Estimated by a model fitted to DFT

| Compound | Space group | Case | Functional | Remark | Result |
|---|---|---|---|---|---|
| beta-gallium(III) oxide | C2/m, no. 12 | Cu_Ga–Cu_Ga complex | ML-hybrid DFT (HSE06) | shallow levels aren't counted | E(3-/4-) - E_VBM 3.71 eV |
| CuAu-type In₀.₅Ga₀.₅As | - | Re_In–Hᵢ complex, an ordered alloy | estimated hybrid DFT (HSE06) | shallow levels aren't counted | E(2+/+) - E_VBM 0.05 eV |
| diamond-cubic Ge | Fd-3m | As on Ge's site next to Te on Ge's site | ML-hybrid DFT (HSE06) | shallow levels aren't counted | E(2+/+) - E_VBM 0.21 eV |
| cassiterite (stannic oxide) | - | C_O–Clᵢ complex | estimated hybrid DFT (HSE06) | - | binding energy (neutral defects, energy released on pairing) 2.17 eV |
| 4H-silicon carbide | - | Fᵢ–Nᵢ complex | ML-predicted hybrid DFT (HSE06) | shallow levels aren't counted | E(-/2-) - E_VBM 2.37 eV |
| diamond cubic silicon | - | Au_Si–Mg_Si complex | ML-hybrid DFT (HSE06) | shallow levels aren't counted | E(0/-) - E_VBM 0.49 eV |
| alpha-quartz silicon dioxide | P3₂21, no. 154 | Vac_Si–Nᵢ complex | ML-estimated hybrid DFT (HSE06) | - | binding energy (Vac_Si²⁻ + Nᵢ⁻ → (Vac_Si-Nᵢ)³⁻, energy released on pairing) 2.37 eV |
| hexagonal boron nitride | - | C_N–Si_B complex | ML-hybrid DFT (HSE06) | - | binding energy (C_N⁻ + Si_B⁰ → (C_N-Si_B)⁻, energy released on pairing) 0.46 eV |
| GaP | F-43m | Ge migration by the interstitial mechanism, zinc-blende, charge +2 | estimated hybrid DFT (HSE06) | - | migration barrier 1.35 eV |
| wurtzite beryllia | P6₃mc, no. 186 | N_O–P_O complex | ML-hybrid DFT (HSE06) | shallow levels aren't counted | E(2+/+) - E_VBM 2.06 eV |
| aluminum oxide | C2/m, no. 12 | migration of the germanium interstitial, θ-phase, q = +2 | ML-predicted DFT (r2SCAN) | - | migration barrier 0.84 eV |
| monoclinic hafnia | P2₁/c, no. 14 | Y_Hf–Oᵢ complex | surrogate hybrid DFT (HSE06) | - | binding energy (neutral defects, energy released on pairing) 1.08 eV |
| bixbyite yttria | - | Sc_Y–Se_O complex | surrogate hybrid DFT (HSE06) | - | binding energy (Sc_Y⁻ + Se_O⁻ → (Sc_Y-Se_O)²⁻, energy released on pairing) 0.56 eV |
| wurtzite AlN | P63mc | Ca on Al's site next to interstitial N | ML-predicted hybrid DFT (HSE06) | - | binding energy (neutral defects, energy released on pairing) 2.25 eV |
| molybdenite (molybdenum disulphide) | P6₃/mmc, no. 194 | Li_Mo–Ta_Mo complex | ML-predicted hybrid DFT (HSE06) | - | binding energy (Li_Mo⁻ + Ta_Mo⁻ → (Li_Mo-Ta_Mo)²⁻, energy released on pairing) -0.2 eV |
| zinc-blende CdTe | F-43m | In on Cd's site next to Sc on Cd's site | ML-estimated hybrid DFT (HSE06) | - | binding energy (neutral defects, energy released on pairing) -0.22 eV |